formula; symmetry; method; remark; highest zone-center phonon [cm⁻¹]
Ga3Se4; Cc; ML-r²SCAN+rVV10; without LO-TO splitting; 282
BeGaO6SiY; #8; ML-PBEsol; without LO-TO splitting; 987
F6Pd3V; #14; ML-r²SCAN+U; without LO-TO splitting; 507
BiHfNi; #216; ML-r2SCAN; without LO-TO splitting; 181
V15Te12Se8; P63/m; ML-r2SCAN; without LO-TO splitting; 293
K2TiI4Cl2; C2/m; ML-r²SCAN+rVV10; without LO-TO splitting; 319
Br18I6In2Na6Ti3Tl4; #225; ML-r²SCAN+rVV10; without LO-TO splitting; 256
SSnTe; #156; ML-r²SCAN+rVV10; without LO-TO splitting; 280